Surrogate-model predictions

At the ML-r²SCAN+rVV10 level, Pm-3m Pd3Sn(110) on Pm-3m BaSnO3(110) (remark: this method failed a lab check: work of separation) shows a work of separation of 1.55 J/m².
According to ML-r²SCAN+rVV10, Fm-3m ThP(100) on Cmcm YGe(010) has a work of separation of 2.21 J/m².
At the ML-r²SCAN+rVV10 level, a MnAs(10-10)/ThOTe(001) stack (remark: this method failed a lab check: work of separation) shows a work of separation of 0.36 J/m².
According to ML-r²SCAN+rVV10, the Mo(110)/Fe2P-structured Pd2Si(0001) interface (remark: this method has passed no lab check, and failed one on pairs that react) has a work of separation of 3.87 J/m².
At the ML-r²SCAN+rVV10 level, a KI(100)/AgCoO2(0001) stack shows a work of separation of 0.75 J/m².
According to ML-r²SCAN+rVV10, a Ta5Si3(211)/CaAg(010) stack has a work of separation of 2 J/m².
According to ML-r²SCAN+rVV10, Fddd SrN6(011) on F-43m LiZnN(110) has a work of separation of 0.6 J/m².
According to ML-r²SCAN+rVV10, a NiSi2(110)/Dy(10-10) stack has a work of separation of 3.46 J/m².
According to ML-r²SCAN+rVV10, Pnma PdGe(101) on I-4 Cu2ZnGeTe4(001) (remark: this method failed a lab check: work of separation) has a work of separation of 1.37 J/m².
According to ML-r²SCAN+rVV10, Pm-3n W(100) on R-3m GeSb2Te4(0001) (remark: this method failed a lab check: work of separation) has a work of separation of 2.45 J/m².
At the ML-r²SCAN+rVV10 level, Ca(001) on Zr-ended SrZrO3(101) (orthorhombic perovskite structure) (remark: this method failed a lab check: a work of adhesion's change between two substrates) shows a work of separation of 1.11 J/m².
At the ML-r²SCAN+rVV10 level, a Ta2B(101)/MnAl(001) stack shows a work of separation of 4.58 J/m².